Properties predicted by machine learning for possibly hypothetical materials (not calculations):

Formula, Symmetry, Method, Result
TaAs₂(201̄)/BaHCl(001) interface, -, ML-r²SCAN+rVV10, d_min (film–substrate) 3.01 Å
Fe₃Ni₂₅Ge₂₀Ru₂, Pmmm, ML-DFT-r2SCAN, lowest plasmon frequency 19.4 eV